# Machine-learning estimates for real and hypothetical materials

ML-r2SCAN run on Ru₃Rh₅ in Pmm2 finished: compression modulus = 304 GPa
ML-r²SCAN+rVV10 run on LiCuHgI2Br2 in R3 finished: low-frequency dielectric constant = 8.7
ML-HSE06 + SOC run on AlAs₁₋ₓSbₓ (x = 0.8125)–ZnₓCd₁₋ₓSe (x = 0.1875) heterointerface on InAs(110) (remark: this method failed a lab check) finished: conduction band discontinuity ΔE_c (positive if higher in Zn₀.₁₈₇₅Cd₀.₈₁₂₅Se) = -1.18 eV
ML-HSE06 run on Ba₉Sc₈Al₁₄O₄₂ in P1̄ finished: electronic dielectric constant = 3.16